ML estimates for known or invented materials (not calculations)

compound & symmetry & case & functional & remark & result \\
\hline
interface of BaHf$_{0.5}$Ge$_{0.5}$O$_{3}$ with BaSnO$_{3}$, pseudomorphic on Ba$_{0.5}$Sr$_{0.5}$TiO$_{3}$(001) & - & - & an ML model of a dielectric-dependent hybrid+SOC & this method failed a lab check & E$_{c}$(BaSnO$_{3}$) - E$_{c}$(BaHf$_{0.5}$Ge$_{0.5}$O$_{3}$) -3.23 eV \\
Zr$_{2}$Si contact on diamond(110) & - & - & ML-r2SCAN & - & interface energy 3.61 J m⁻² \\
monoclinic Mg$_{9}$In$_{6}$Sb$_{3}$Se$_{14}$ & C2 & - & ML-r2SCAN & - & predicted E$_{gap}$ 0.07 eV \\
cubic Ca$_{12}$P$_{6}$N & Ia$\bar{3}$ & - & ML-HSE06 & - & predicted E$_{gap}$ 0.00 eV \\
C18H14ClF3O2 & P21 & - & ML-r2SCAN+rVV10 & - & conduction-band effective mass 7.9 m₀ \\
Y2Pt4NiSb3 & P2221 & - & ML-r2SCAN & - & unscreened plasma frequency 2.93 eV \\
monoclinic Tb$_{4}$Sc$_{2}$Te$_{3}$Se$_{3}$O$_{21}$ & P2$_{1}$/c & - & ML-r2SCAN & - & G-modulus 40.9 GPa \\
triclinic Cd(C$_{2}$H$_{6}$OS)$_{2}$(SCN)$_{2}$ & P$\bar{1}$ & - & ML-r2SCAN+rVV10 & - & predicted E$_{gap}$ 4.24 eV \\
a-BN:H (53 at.% B, 36 at.% N and 11 at.% H, mass density 2.849 g cm⁻³) & - & - & ML-r2SCAN & a learned potential made the glass & low-frequency dielectric constant 9.4 \\
amorphous gallium-arsenic-selenium (15 at.% Ga, 21 at.% As and 64 at.% Se) & - & - & an ML model of a learned potential & - & volumetric mass density 4.41 g/cm³ \\
amorphous Si40Al32Hf28 oxynitride with 41% N & - & - & ML-r2SCAN+rVV10 & a learned potential made the glass & volumetric mass density 5.15 g/cm³ \\
amorphous SiO$_{2}$/HfO$_{2}$ gate stack with TiO_x dipole layer & - & - & ML-r2SCAN & a learned potential made the glass; this method failed a lab check; the HfO2 is largely crystalline & V$_{th}$ shift -0.090 V \\
tetragonal BaPt$_{2}$S$_{3}$ & P4$_{1}$2$_{1}$2 & hydrogen interstitial defect & ML-r2SCAN with HSE06 band edges & further charges may be stable & charge-state transition level (+/0) referenced to the VBM 1.37 eV \\
InAs/Al0.5625Ga0.4375As0.125Sb0.875 on In0.125Al0.875Sb(001) & - & - & ML-HSE06+SOC & this method failed a lab check & E$_{c}$(Al$_{0.5625}$Ga$_{0.4375}$As$_{0.125}$Sb$_{0.875}$) - E$_{c}$(InAs) 1.22 eV \\
MgZn2P2 & P-3m1 & - & ML-HSE06, on the structure from r2SCAN & - & high-frequency dielectric constant (HSE06) 10.0 \\
cubic Nb$_{6}$RhAu & Pm$\bar{3}$ & - & ML-r2SCAN & - & unscreened plasma frequency 3.08 eV \\
Zn3BeTe4 & P-43m & (100) surface & an ML model of the study of adsorption in HSE06+D4 (starting from r2SCAN's structures) & - & adsorption energy of oxygen from HSE06 with the D4 dispersion correction 0.89 eV \\
tetragonal Cs$_{2}$RuIBr$_{5}$ & I4mm & - & ML-r2SCAN+rVV10 & - & conduction-band effective mass 7.5 m₀ \\
tetragonal ZrPdSiAs & P4/nmm & - & ML-r2SCAN & - & predicted E$_{gap}$ 0.00 eV \\
Sr2H3Br & P-3m1 & (10-11) surface & ML-r2SCAN & - & E$_{vac}$ − E$_{VBM}$ 4.18 eV \\
TiTa4Pd5 & Pmma & - & ML-r2SCAN & - & predicted E$_{gap}$ 0.00 eV \\
amorphous Pb81Mo10Ti5Ga4 oxide & - & - & ML-r2SCAN with HSE06's shift & a learned potential made the glass; this method failed a lab check & predicted optical band gap E$_{g}$ from the Tauc plot 2.88 eV \\
ML BiOCl supported on PdTe$_{2}$ & - & - & ML-r2SCAN+rVV10 & - & unrelaxed work of adhesion 0.22 J m⁻² \\
Mo$_{2}$N contact on diamond(111) & - & - & ML-r2SCAN with HSE06 band edges & this method failed a lab check & n-type barrier height 4.35 eV \\
monoclinic HfCrCuNi$_{2}$F$_{12}$ & C2/c & - & ML-r2SCAN+U & - & bulk modulus 74 GPa \\
P61 In2Se3(10-10) on F-43m ZnTe(100) & - & - & ML-r2SCAN+rVV10 with HSE06 band edges & - & E$_{v}$(In$_{2}$Se$_{3}$) - E$_{v}$(ZnTe) -0.83 eV \\
trigonal Sc$_{3}$Ta$_{2}$Al$_{3}$ & P3m1 & (01$\bar{1}$1)-oriented surface & ML-r2SCAN & - & γ$_{surf}$ 1.80 J m⁻² \\
Ti3N4 & P-3m1 & - & ML-r2SCAN & - & predicted E$_{gap}$ 0.00 eV \\
amorphous Fe75Co11Y14 & - & - & ML-r2SCAN & a learned potential made the glass; the modulus is about 15% above a fully relaxed glass's & tensile modulus 106 GPa \\
interface of Al$_{0.9375}$Ga$_{0.0625}$As$_{0.5625}$P$_{0.4375}$ with AlGaAs (Al fraction 0.25), pseudomorphic on GaAs(001) & - & - & ML-HSE06+SOC & this method failed a lab check & E$_{c}$(Al$_{0.25}$Ga$_{0.75}$As) - E$_{c}$(Al$_{0.9375}$Ga$_{0.0625}$As$_{0.5625}$P$_{0.4375}$) 0.26 eV \\
Cu & Fm-3m & dilute Ru solute & ML-r2SCAN & - & solution energy relative to the elemental solute 1.06 eV \\
monoclinic GaSn$_{4}$P$_{2}$ & C2/m & - & ML-r2SCAN+rVV10 & - & heat of formation -0.03 eV atom⁻¹ \\